Values estimated by a neural network for materials that may not exist (not first-principles results).

| Compound | Functional | Remark | n-SBH [eV] |
|---|---|---|---|
| silicon(001) with a Pd₂B overlayer, with F segregation | ML-r2SCAN with HSE06 band edges | this method failed a lab check | 0.59 |
| silicon(111) with a Ca₂In overlayer | ML-r2SCAN with HSE06 band edges | this method failed a lab check | 0.45 |
| germanium(001) with an yttrium monotelluride overlayer | ML-r2SCAN with HSE06 band edges | this method failed a lab check | 0.45 |
| aluminum antimonide (001) with a NbNi₃ overlayer | ML-r2SCAN with HSE06 band edges | this method failed a lab check | 1.03 |
| aluminum nitride (0001̄) with a CuZn overlayer | ML-r2SCAN with HSE06 band edges | this method failed a lab check | 3.40 |
| germanium(111) with a RhBi₂ overlayer | ML-r2SCAN with HSE06 band edges | this method failed a lab check | 0.64 |
| LaSn3 on AlN(0001) | ML-r2SCAN with HSE06 band edges | this method failed a lab check | 2.33 |
| AlGaN₂(101̄0) with a ScIn₃ overlayer | ML-r2SCAN with HSE06 band edges | this method failed a lab check | 1.44 |
| AlGaN₂(0001̄) with a LaOs₂ overlayer | ML-r2SCAN with HSE06 band edges | this method failed a lab check | 2.44 |
| H-terminated diamond(001) with a Hf₂Ga₃ overlayer | ML-r2SCAN with HSE06 band edges | this method failed a lab check | 4.91 |
| zinc telluride (001) with an YZn₁₂ overlayer | ML-r2SCAN with HSE06 band edges | this method failed a lab check | 0.95 |
| NiSb2 on Ga2AsP(110) | ML-r2SCAN with HSE06 band edges | this method failed a lab check | 1.19 |
| SiGe(001) with a titanium diboride overlayer | ML-r2SCAN with HSE06 band edges | this method failed a lab check | 0.62 |
| 3C-SiC(001) with a Nb₂Se₃ overlayer | ML-r2SCAN with HSE06 band edges | this method failed a lab check | 0.24 |
| 6H-SiC(0001) with a lanthanum monosilicide overlayer | ML-r2SCAN with HSE06 band edges | this method failed a lab check | 0.75 |
| germanium(110) with a platinum dibismuthide overlayer | ML-r2SCAN with HSE06 band edges | this method failed a lab check | 0.66 |
| gallium arsenide (110) with a NbPt₂ overlayer | ML-r2SCAN with HSE06 band edges | this method failed a lab check | 0.60 |
| CuS on Ge(001) | ML-r2SCAN with HSE06 band edges | this method failed a lab check | 0.47 |
| aluminum nitride (0001̄) with a VPd₃ overlayer | ML-r2SCAN with HSE06 band edges | this method failed a lab check | 2.80 |
| aluminum phosphide (110) with a Ti₃Pt₅ overlayer | ML-r2SCAN with HSE06 band edges | this method failed a lab check | 0.77 |
| O-terminated diamond(001) with a NbIr overlayer | ML-r2SCAN with HSE06 band edges | this method failed a lab check | 3.37 |
| AlGaAs₂(110) with a HfPd₃ overlayer | ML-r2SCAN with HSE06 band edges | this method failed a lab check | 0.89 |
| zinc selenide (001) with a nickel diarsenide overlayer | ML-r2SCAN with HSE06 band edges | this method failed a lab check | 1.42 |
| silicon(001) with a Ni₅Ga₃ overlayer | ML-r2SCAN with HSE06 band edges | this method failed a lab check | 0.53 |
| silicon(001) with a PtTe overlayer, with C segregation | ML-r2SCAN with HSE06 band edges | this method failed a lab check | 0.64 |
| NbCo2Ga on AlP(110) | ML-r2SCAN with HSE06 band edges | this method failed a lab check | 0.63 |
| HfZn2 on GaAs(001) | ML-r2SCAN with HSE06 band edges | this method failed a lab check | 0.52 |
| gallium nitride (101̄0) with a Zr₂Pd overlayer | ML-r2SCAN with HSE06 band edges | this method failed a lab check | 0.70 |
| zinc oxide (101̄0) with a HfPt₃ overlayer | ML-r2SCAN with HSE06 band edges | this method failed a lab check | -0.09 |
| SnP3 on ZnO(0001) | ML-r2SCAN with HSE06 band edges | this method failed a lab check | -0.32 |
| 3C-SiC(001) with a tantalum trialuminide overlayer | ML-r2SCAN with HSE06 band edges | this method failed a lab check | 0.45 |
| zinc oxide (0001) with an AuZn overlayer | ML-r2SCAN with HSE06 band edges | this method failed a lab check | -0.06 |